Surrogate-model predictions

At the estimated r2SCAN+rVV10 level, R-3 NiTiO3(10-11)/R-3c AlF3(01-12) shows an ideal work of separation (W_sep) of 1.19 J m⁻².